Values estimated by a neural network for real and hypothetical materials (not first-principles results):

| Compound | Space group | System | Theory | Remark | Result |
|---|---|---|---|---|---|
| P63/mcm Zr5Ge3(10-10) on Pmc21 InGaN2(010) [wurtzite (10-10)] | - | - | ML-r²SCAN+rVV10 with HSE06 band edges | this method failed a lab check | Schottky barrier height for electrons -0.09 eV |
| orthorhombic O₃SmTi | - | - | ML-HSE06 | - | clamped-ion dielectric permittivity ε(∞) 4.84 |
| Cl₂MnO₈ | No. 148 | - | ML-r²SCAN+rVV10 | - | effective mass of a hole (m*h) 12.0 m_0 |
| (310) InS₂Y surface | No. 12 | from the bulk band edges | ML-HSE06 | - | ionization potential (IP) 4.58 eV |
| ordered Mg₀.₅Cd₀.₅Te | No. 122 | interstitial H | an ML model of the study of a defect (r²SCAN, against HSE06's band edges) | further charges may be stable | E_f(defect) at EF = (EV + EC)/2 for the most favorable chemical potentials 2.04 eV |
| amorphous Hf₀.₆₆Ti₀.₁₄Al₀.₁₁Nb₀.₀₉O₁.₉₉ | - | - | ML-r²SCAN with HSE06's shift | a learned potential made the glass; this method failed a lab check | predicted Tauc band gap 4.28 eV |
| Sr3CaAs2O9 | P21/c | - | ML-r2SCAN | - | shear modulus of elasticity 42.3 GPa |
| Os (0001) in contact with molybdenum disilicide-structured MoSi₂ (001) | - | - | ML-r²SCAN+rVV10 | this method failed a lab check | ideal work of separation 4.83 J m⁻² |
| amorphous hafnium zirconium oxynitride (Zr/(Hf+Zr) = 0.36, N/(N+O) = 0.22) | - | - | ML-r²SCAN+rVV10 | a learned potential made the glass | formation energy per atom (E_form) -3.23 eV atom⁻¹ |
| P-4m2 InGaSb₂ (100) [zincblende (110)]/P3₁21 BaZnO₂ (01-12) interface | - | - | ML-r²SCAN+rVV10 with HSE06 band edges | - | barrier height for holes going from InGaSb₂ to BaZnO₂ 2.48 eV |
| SrMo/amorphous ZrO₂ stack | - | - | ML-r2SCAN | a learned potential made the glass | unrelaxed W_sep 2.86 J m⁻² |
| Ag₈BaCa₄CuLi₂ | No. 81 | - | ML-r2SCAN | - | bulk modulus B0 40.9 GPa |
| C₂PtSc₂SnZr₂ | No. 166 | - | ML-r2SCAN | - | plasma energy 3.79 eV |
| La7MnTa8O8N16 | P1 | - | ML-HSE06 | - | E_f -1.98 eV atom⁻¹ |
| Ba3Y2O5Cl2 | I4/mmm | - | ML-r2SCAN | - | E_f -3.34 eV atom⁻¹ |
| MgZn4Se5 | P3m1 | Se vacancy, in the growth that favours it most | ML-r²SCAN with HSE06 band edges | further charges may be stable | formation energy with the Fermi level at midgap 1.81 eV |